Estimates, from a fitted model

Each compound, then its ML-estimated thermal conductivity [W/m·K]
Mg0.31Fe0.69O 6.2
Na3Sr4Zr3AlS13 1.08
BiLi7Mn3O15Zr2 1.69
K5Br9 0.95
W4ZrCs4O16 0.93
Tm1.55Gd0.45Si2O7 3.21
Hf2Lu6O13 3.28
Zr0.95Y0.05O1.926 4.67
AlFeSm3S7 1.20
Tl3OGe4 1.27
Sc5Tb3O12 (Ia-3d, cubic) 5.7
HgNaVO4 (C2, monoclinic) 1.52
Ca3GaSb3 1.48
FeGd3O6 3.56
CdGeAs0.7P1.3 4.40
HfCaF6 4.52
MnSbO0.06S2.94 1.38
Mg3KICl6 1.05
Sn3NiP4 (I-42m) 13.6
Li2SnTe3 1.81
Rb6EuCd17As14 1.13
RbK2AsS4 0.97
LaLiS2 1.84
Nb3.2V0.8SiTe4 1.23
CoSb4Pd 6.7
Tl3TaSrTeSe4 0.311
Sr6Mg6.98Cu0.02F26 (C2/m, monoclinic) 2.81
orthorhombic perovskite HfCaS3 1.74
CuAs2O3.84S0.16 2.14
RuRh2 112
Ge2As2S5 2.06
NaW2P3S13 1.95